Estimated by a model fitted to DFT

{"compound": "NiO(100) (Fm-3m)/C(100) (Fd-3m)", "method": "ML-r²SCAN+rVV10", "work of separation [J/m²]": 1.8}
{"compound": "Fm-3m Ba2MgWO6(100) on F-43m CdS(100)", "method": "ML-r²SCAN+rVV10", "work of separation [J/m²]": 1.1}
{"compound": "Y2C(0001) (R-3m)/Cu2CdSiS4(010) (Pmn21)", "method": "ML-r²SCAN+rVV10", "remark": "this method failed a lab check: work of separation", "work of separation [J/m²]": 1.9}
{"compound": "P6/mmm ThIr5(10-10) on Pm-3m LaZn(110)", "method": "ML-r²SCAN+rVV10", "work of separation [J/m²]": 4.1}